Predictions of a model fitted to DFT for possibly hypothetical materials (not calculations)

amorphous germanium-arsenic-tellurium-selenium (23 at.% Ge, 14 at.% As, 40 at.% Te and 23 at.% Se) by ML-r²SCAN+rVV10 (remark: a learned potential made the glass) → formation energy 0.0 eV per atom
Ga4 Si1 W3 in No. 2, (001) surface by ML-RPBE → adsorption energy of atomic nitrogen at the GGA-RPBE level -0.3 eV
face-centered cubic palladium, isolated Al solute atom by ML-r2SCAN meta-GGA → enthalpy of solution from the pure element -2.7 eV
CdSe(000-1) with a Ru2B3 overlayer by ML-r2SCAN meta-GGA → interfacial energy γ 1.3 J/m²
Sc2Si3C2 in Cmmm, (021) surface by ML-r2SCAN meta-GGA → vacuum work function 4.1 eV
ruthenium (Ru) in No. 194, isolated As solute atom by ML-r2SCAN meta-GGA → enthalpy of solution from the pure element 0.7 eV
β-Al0.25In0.5Ga1.25O3/β-Al0.75In0.5Ga0.75O3 heterojunction, (001) orientation, at the in-plane lattice constant of β-Al0.25In0.5Ga1.25O3 by an ML model of a dielectric-dependent hybrid + SOC (remark: this method failed a lab check) → band offset VBM(β-Al0.25In0.5Ga1.25O3) − VBM(β-Al0.75In0.5Ga0.75O3) 0.1 eV
As1 Hf1 in No. 225, (100) surface by ML-RPBE → adsorption energy of atomic nitrogen at the GGA-RPBE level 0.1 eV
Y2Ag2Se3Te in Cm, at 300 K by ML-r2SCAN meta-GGA → lattice thermal conductivity κ_l in the absence of isotopic disorder 1.1 W/(m·K)
Bi1 S3 Y1 in No. 11 by ML-r²SCAN+rVV10 → estimated band gap E_g 1.8 eV
Ag12 K1 Na3 O16 Si4 in No. 87 by ML-r²SCAN, quasi-harmonic to first order → mean linear thermal expansion coefficient at room temperature from r2SCAN 12 ×10⁻⁶ K⁻¹
V9GaGeSi in Pmm2, (110) surface by ML-r2SCAN meta-GGA → E_surf 2.4 J/m²
Sr2PtCuN in P4/mmm by ML-r2SCAN meta-GGA → ρ(300 K) 21 μΩ cm
Lu2 N2 Nb1 in No. 85 by ML-r²SCAN+rVV10 → estimated band gap E_g 0.0 eV
F6 Ir1 Mn1 in No. 148 by ML-HSE06 hybrid DFT → ε_∞ 2.8
Ac1 Li24 Se18 U2 in No. 148 by ML-vdW-DF3-opt2 → formation energy -1.3 eV per atom
Al1 Cd2 Cu1 Se4 in No. 8, (010) surface by ML-r²SCAN+D4 → E_surf 0.4 J/m²
Co2 Fe5 Ni3 in No. 12 by ML-r2SCAN meta-GGA → free-carrier plasma frequency 6.3 eV
Ge7 Ir3 in No. 229 by ML-r2SCAN meta-GGA → mean linear CTE at room temperature 9 ×10⁻⁶ K⁻¹
Co1 Ir2 Rh1 Y8 in No. 10 by ML-r2SCAN meta-GGA → formation energy -0.5 eV per atom
Nb1 O5 Zr1 in No. 2 by ML-evGW0 → estimated band gap E_g 4.5 eV
a-Sn-In-Mg-O (cation ratio Sn:In:Mg = 43:38:19) by ML-r²SCAN+rVV10 (remark: a learned potential made the glass) → density 6.3 g/cm3
Ta2Nb6V8B3C9 in Cm by ML-GGA-PBEsol → estimated band gap E_g 0.0 eV
Ba1 Bi4 Mg5 in No. 164, oxygen dopant on a bismuth site (O_{Bi}) by ML-r²SCAN+rVV10 with HSE06 band edges (remark: further charges may be stable) → charge-state transition level (+/0) referenced to the VBM 0.5 eV
Cd1 Rb1 Te3 Y1 in No. 164 by ML-r²SCAN+rVV10 → formation energy -1.3 eV per atom
Ag2 Fe2 S1 Se3 in No. 5 by ML-r2SCAN meta-GGA → valence-band hole effective mass 1.1 mₑ
Ir1 Mo2 O12 Rh1 Y2 in No. 7 by ML-r2SCAN meta-GGA → bulk modulus K 179 GPa
Ga10 Pd1 Sr2 in No. 139, (116) surface by ML-r2SCAN meta-GGA → vacuum work function 3.9 eV
Gd1 O3 Sr2 in No. 164, (10-12) surface by ML-r2SCAN meta-GGA → vacuum work function 2.9 eV
Ag2 Ge1 O6 Te1 in No. 163 by ML-r2SCAN meta-GGA → electron effective mass m* 0.3 mₑ
a-Zn-Hf-La-O (cation ratio Zn:Hf:La = 39:31:30) by ML-r²SCAN+rVV10 (remark: a learned potential made the glass) → formation energy -3.0 eV per atom
C(0001) [P63/mmc] on top of BaCu2O2(100) [I41/amd] by ML-r²SCAN+rVV10 (remark: this method failed a lab check) → W_sep 0.4 J/m²